Machine-learning estimates, not calculations

Formula; Theory; Remark; Result
Cu₃Au(111) bonded to Pb-terminated PbTiO₃(100); surrogate r²SCAN+rVV10; this method failed a lab check: a work of adhesion's change between two substrates; ideal work of separation (W_sep) 0.75 J/m²
film of hexagonal BeO(112̄0) on cubic ScPtSb(100); surrogate r²SCAN+rVV10; -; separation work 0.54 J/m²
film of cubic CdTe(100) on orthorhombic Rb₂P₃(001); surrogate r²SCAN+rVV10; -; separation work 0.48 J/m²
film of tetragonal HfSiS(001) on NaCl-type NdTe(100); surrogate r²SCAN+rVV10; -; separation work 0.72 J/m²
film of CsCl-type ThTe(111) on hexagonal NbSi₂(101̄0); surrogate r²SCAN+rVV10; -; separation work 2.97 J/m²
P63/mmc TiSe(10-10) on Fm-3m LaP(100); surrogate r²SCAN+rVV10; this method failed a lab check: work of separation; separation work 0.54 J/m²
film of TaN(101̄0) [P6̄m2] on orthorhombic FeP₂(101); surrogate r²SCAN+rVV10; this method failed a lab check: work of separation; separation work 1.85 J/m²
film of ZrSi2-type HfGe₂(010) on tetragonal Pd₄Se(110); surrogate r²SCAN+rVV10; -; separation work 3.78 J/m²
C2 Ni5Ge3(100) on F-43m LuNiSb(110); surrogate r²SCAN+rVV10; this method failed a lab check: work of separation; separation work 2.71 J/m²
film of monoclinic Ir₄Si₅(001) on double perovskite Ca₃WO₆(001); surrogate r²SCAN+rVV10; this method failed a lab check: work of separation; separation work 1.98 J/m²
CuAu(101) bonded to PtSi(210); surrogate r²SCAN+rVV10; this method has passed no lab check, and failed one on pairs that react; ideal work of separation (W_sep) 2.36 J/m²
film of cubic K₂O(111) on cubic GaP(110); surrogate r²SCAN+rVV10; -; separation work 0.38 J/m²
film of cubic Co₂MnSi(111) on body-centered tetragonal In(110); surrogate r²SCAN+rVV10; -; separation work 2.78 J/m²
film of orthorhombic LaGaO₃(110) on cubic SrTe(100); surrogate r²SCAN+rVV10; -; separation work 0.69 J/m²
film of half-Heusler LiAlSi(100) on cubic CsBr(110); surrogate r²SCAN+rVV10; -; separation work 0.52 J/m²
film of hexagonal Ta₃AlC₂(0001) on tetragonal AgInSe₂(103); surrogate r²SCAN+rVV10; this method failed a lab check: work of separation; separation work 2.74 J/m²
R-3c Zr3O(10-11) on P6/mmm SrPd5(10-10); surrogate r²SCAN+rVV10; -; separation work 4.81 J/m²
film of trigonal Ti₂O(101̄0) on bcc Na(110); surrogate r²SCAN+rVV10; -; separation work 1.23 J/m²
P4/mbm V3B2(100) on Fm-3m Na2S(110); surrogate r²SCAN+rVV10; this method failed a lab check: work of separation; separation work 1.45 J/m²
Pmmn Ag3Sn(001) on Cmcm TaB(111); surrogate r²SCAN+rVV10; -; separation work 2.3 J/m²
P-3m1 Zr5Te6(11-20) on P-421m BaS3(001); surrogate r²SCAN+rVV10; this method failed a lab check: work of separation; separation work 2.25 J/m²
Fd-3m TiW(111) [bcc (111)] on P63/mmc Ru(0001); surrogate r²SCAN+rVV10; -; separation work 5.08 J/m²
I4/m Ta4N5(100) on P4/nmm PrOCl(001); surrogate r²SCAN+rVV10; this method failed a lab check: work of separation; separation work 0.67 J/m²
film of orthorhombic TiSi(210) on monoclinic Nb₂Se₃(101̄); surrogate r²SCAN+rVV10; -; separation work 0.96 J/m²